ML estimates for real and hypothetical materials

Formula; Functional; Remark; Ec − EF at the interface [eV]
ThNi2(0001)/MgF2(100); ML-r2SCAN+rVV10 with HSE06 band edges; this method failed a lab check; 2.72
ZrN(100)/Si(110); ML-r2SCAN+rVV10 with HSE06 band edges; this method failed a lab check; 0.89
Fm-3m HfB12(110) on P63/mmc MoSe2(0001); ML-r2SCAN+rVV10 with HSE06 band edges; this method failed a lab check; 0.50
WB(001)/Cu2CdSnTe4(001); ML-r2SCAN+rVV10 with HSE06 band edges; this method failed a lab check; 0.14
CoSi(100)/BiOF(001); ML-r2SCAN+rVV10 with HSE06 band edges; this method failed a lab check; 0.57
PdCoO2(01-12)/GaSb(100); ML-r2SCAN+rVV10 with HSE06 band edges; this method failed a lab check; 0.63
YPt3(110)/BaZrN2(001); ML-r2SCAN+rVV10 with HSE06 band edges; this method failed a lab check; 0.36
hexagonal Co(10-10)/AlInAs2(100) [zincblende (110)], coincidence cell 4; ML-r2SCAN+rVV10 with HSE06 band edges; this method failed a lab check; 0.49
LaTe(100)/La2Si2O7(011); ML-r2SCAN+rVV10 with HSE06 band edges; this method failed a lab check; 2.13
YPd3(110)/SrGa4O7(110); ML-r2SCAN+rVV10 with HSE06 band edges; this method failed a lab check; 0.60
AuSn4(110)/AlGaAs2(100) [zincblende (110)]; ML-r2SCAN+rVV10 with HSE06 band edges; this method failed a lab check; 1.09
hexagonal C(0001)/BeO(11-20); ML-r2SCAN+rVV10 with HSE06 band edges; this method failed a lab check; 4.96
TiSi(001)/Cu2CdGeS4(110); ML-r2SCAN+rVV10 with HSE06 band edges; this method failed a lab check; 0.64
hexagonal Co(0001)/CdBr2(0001) [4H polytype]; ML-r2SCAN+rVV10 with HSE06 band edges; this method failed a lab check; 0.13
I4/mcm TiSb2(110) on P312 SrGeTeO6(11-20); ML-r2SCAN+rVV10 with HSE06 band edges; this method failed a lab check; 1.06
ThN(100)/MoO3(100); ML-r2SCAN+rVV10 with HSE06 band edges; this method failed a lab check; 0.22
Ir(111)/c-BN(110); ML-r2SCAN+rVV10 with HSE06 band edges; this method failed a lab check; 3.26
TiSi(210)/RbSmS2(0001); ML-r2SCAN+rVV10 with HSE06 band edges; "this method failed a lab check; 4f levels left out"; 2.86
NdCd(110)/MgAl2C2(0001); ML-r2SCAN+rVV10 with HSE06 band edges; "this method failed a lab check; 4f levels left out"; 1.45
1T'-MoTe2(001)/ZnGa2Te4(001); ML-r2SCAN+rVV10 with HSE06 band edges; this method failed a lab check; 1.36
Nb2B3(010)/BaF2(111); ML-r2SCAN+rVV10 with HSE06 band edges; this method failed a lab check; 1.65
NiAs(10-10)/cubic HfO2(110), coincidence cell 2; ML-r2SCAN+rVV10 with HSE06 band edges; this method failed a lab check; 2.27
Sb(0001)/V2O5(001); ML-r2SCAN+rVV10 with HSE06 band edges; this method failed a lab check; 0.35
HoTl(100)/CaO(100); ML-r2SCAN+rVV10 with HSE06 band edges; "this method failed a lab check; 4f levels left out"; 0.54